Estimates for ideal, clean interfaces

ML-estimated r2SCAN+rVV10 gives a film of cubic VN(100) on tetragonal Rb2CaH4(001) (remark: this method failed a lab check: work of separation) a work of separation of 0.5 J/m².
ML-estimated r2SCAN+rVV10 gives a film of hexagonal WSe2(0001) on trigonal ZrSe2(0001) a work of separation of 0.3 J/m².
ML-estimated r2SCAN+rVV10 gives a film of bcc K(100) on hexagonal ZnO(10-10) (remark: this method failed a lab check: work of separation) a work of separation of 0.9 J/m².
ML-estimated r2SCAN+rVV10 predicts that a film of Sr(001) on GeO2(0001) (quartz structure) (remark: this method failed a lab check: a work of adhesion's change between two substrates) has a work of separation of 2.3 J/m².
ML-estimated r2SCAN+rVV10 predicts that a film of orthorhombic Nb5B6(010) on cubic CoSi2(111) has a work of separation of 4.4 J/m².
ML-estimated r2SCAN+rVV10 predicts that a film of Co(0001) on Ti-terminated Ti3SiC2(0001) (312 MAX structure) (remark: this method has passed no lab check, and failed one on pairs that react) has a work of separation of 4.9 J/m².
ML-estimated r2SCAN+rVV10 predicts that a film of orthorhombic Cu2SnTe3(010) on α-Ga(111) has a work of separation of 0.9 J/m².
ML-estimated r2SCAN+rVV10 gives a film of δ-Ni2Si(001) on hexagonal Ru7B3(10-10) a work of separation of 4.9 J/m².
ML-estimated r2SCAN+rVV10 gives P63/mmc AuSn(0001) on Fm-3m Cs2TeBr6(111) (remark: this method failed a lab check: work of separation) a work of separation of 0.3 J/m².
ML-estimated r2SCAN+rVV10 gives a film of trigonal Ag2F(01-11) on tetragonal HfH2(101) a work of separation of 2.2 J/m².
ML-estimated r2SCAN+rVV10 predicts that a film of hexagonal NbN(10-10) on orthorhombic BiInO3(010) (remark: this method failed a lab check: work of separation) has a work of separation of 1.3 J/m².
ML-estimated r2SCAN+rVV10 gives a film of orthorhombic CrB(111) on cubic CaF2(111) (remark: this method failed a lab check: work of separation) a work of separation of 0.5 J/m².